# Output of a DFT surrogate for materials that may not exist

a Cu<sub>3</sub>Se<sub>2</sub> contact on β-Ga<sub>2</sub>O<sub>3</sub> (100) was studied in ML-r²SCAN with HSE06 band edges (remark: this method failed a lab check), where its barrier height Φ<sub>Bn</sub> equals 1.03 eV. a Gd<sub>3</sub>Si<sub>5</sub> contact on 4H-SiC (0001) was studied in ML-r²SCAN with HSE06 band edges (remark: this method failed a lab check; 4f levels left out), where its barrier height Φ<sub>Bn</sub> equals 1.04 eV. Within ML-r²SCAN with HSE06 band edges, NbIr3 on β-Ga2O3(001) (remark: this method failed a lab check) is found to have a barrier height Φ<sub>Bn</sub> of 0.60 eV. Within ML-r²SCAN with HSE06 band edges, a Re<sub>3</sub>B contact on c-BN (110) (remark: this method failed a lab check) is found to have a barrier height Φ<sub>Bn</sub> of 3.04 eV. a LaH<sub>2</sub> contact on GaN (000-1) was studied in ML-r²SCAN with HSE06 band edges (remark: this method failed a lab check), where its barrier height Φ<sub>Bn</sub> equals 0.99 eV. Yb3Ge5 on c-BN(001) was studied in ML-r²SCAN with HSE06 band edges (remark: this method failed a lab check), where its barrier height Φ<sub>Bn</sub> equals 3.42 eV. Within ML-r²SCAN with HSE06 band edges, a PtCoO<sub>2</sub> contact on BAs (001) (remark: this method failed a lab check) is found to have a barrier height Φ<sub>Bn</sub> of 1.31 eV. ScCu on Si(110) was studied in ML-r²SCAN with HSE06 band edges (remark: this method failed a lab check), where its barrier height Φ<sub>Bn</sub> equals 0.27 eV. a LaSi<sub>2</sub> contact on α-Ga<sub>2</sub>O<sub>3</sub> (11-20) was studied in ML-r²SCAN with HSE06 band edges (remark: this method failed a lab check), where its barrier height Φ<sub>Bn</sub> equals 0.11 eV. Within ML-r²SCAN with HSE06 band edges, a TaCr<sub>2</sub> contact on In<sub>2</sub>AsP (001) (remark: this method failed a lab check) is found to have a barrier height Φ<sub>Bn</sub> of 0.03 eV. Within ML-r²SCAN with HSE06 band edges, an YIn<sub>3</sub> contact on InAlAs<sub>2</sub> (001) (remark: this method failed a lab check) is found to have a barrier height Φ<sub>Bn</sub> of 0.20 eV. a ScPd contact on BeTe (001) was studied in ML-r²SCAN with HSE06 band edges (remark: this method failed a lab check), where its barrier height Φ<sub>Bn</sub> equals 1.48 eV.